| Formula | Theory | Remark | Result |
|---|---|---|---|
| In$_{0.25}$Ga$_{0.75}$As$_{0.625}$P$_{0.375}$/ZnSe interface, (001) orientation, at the in-plane lattice constant of GaAs | ML-HSE06+SOC | this method failed a lab check | VBO (In$_{0.25}$Ga$_{0.75}$As$_{0.625}$P$_{0.375}$ relative to ZnSe) 0.8 eV |
| GaN(10-10) [P6$_{3}$mc] with a Rb$_{2}$PtC$_{2}$(11-20) [P-3m1] overlayer | ML-r2SCAN+rVV10 with HSE06 band edges | - | VBO (Rb$_{2}$PtC$_{2}$ relative to GaN) 1.4 eV |
| Ti(0001) [P6$_{3}$/mmc] on Pd$_{3}$P$_{2}$S$_{8}$(0001) [P-3m1] | ML-r2SCAN+rVV10 | this method failed a lab check | ideal work of separation 3.5 J/m^2 |
| Na/H-terminated diamond(110) metal-semiconductor junction | ML-r2SCAN | - | areal energy density of the interface -0.6 J/m^2 |